ML-r2SCAN with HSE06 band edges predicts that the Nb3Te–3C-SiC(001) interface (remark: this method failed a lab check) has an n-type barrier height of 0.39 eV. ML-r2SCAN with HSE06 band edges gives the LaGe–InP(001) interface (remark: this method failed a lab check) an n-type barrier height of 0.04 eV. ML-r2SCAN with HSE06 band edges predicts that the TaAl3–H-terminated diamond(110) interface (remark: this method failed a lab check) has an n-type barrier height of 4.91 eV. ML-r2SCAN with HSE06 band edges gives the Nb3Ga2–InP(001) interface (remark: this method failed a lab check) an n-type barrier height of 0.36 eV.